Estimates for ideal, clean interfaces

We ran ML-estimated r2SCAN+rVV10 on the Li3As (10-10)/cubic C (111) interface and found that its W_sep is 1.66 J/m².
We ran ML-estimated r2SCAN+rVV10 on the TiSi2 (111) [Fddd]/CoAl (110) interface and found that its W_sep is 3.38 J/m².
We ran ML-estimated r2SCAN+rVV10 on Fm-3m Pd(111) on Pm-3m BaNbO3(111) and found that its W_sep is 3.85 J/m².
We ran ML-estimated r2SCAN+rVV10 on P63/mcm Zr5Ge3(10-10) on Pnnm CrB4(101) and found that its W_sep is 3.78 J/m².
We ran ML-estimated r2SCAN+rVV10 on the Ni2Si (001)/Rb2TeCl6 (110) interface (remark: this method failed a lab check: work of separation) and found that its W_sep is 0.59 J/m².
We ran ML-estimated r2SCAN+rVV10 on the HoMg (100)/LaS (100) interface and found that its W_sep is 1.26 J/m².
We ran ML-estimated r2SCAN+rVV10 on the InTe (111)/Mo2N (100) interface and found that its W_sep is 1.73 J/m².
When P-6m2 TaN(11-20) on Fm-3m Ag(100) is calculated with ML-estimated r2SCAN+rVV10, the W_sep is 2.47 J/m².
We ran ML-estimated r2SCAN+rVV10 on the Er (0001)/LuRh2 (100) interface and found that its W_sep is 3.8 J/m².
When the Ni3C (11-23)/TlCl (110) interface is calculated with ML-estimated r2SCAN+rVV10 (remark: this method failed a lab check: work of separation), the W_sep is 1.11 J/m².
When the Bi2MgO6 (100)/ZnF2 (100) interface is calculated with ML-estimated r2SCAN+rVV10, the W_sep is 1.98 J/m².
We ran ML-estimated r2SCAN+rVV10 on the CsPbCl3 (100)/ZnAs (010) interface and found that its W_sep is 0.43 J/m².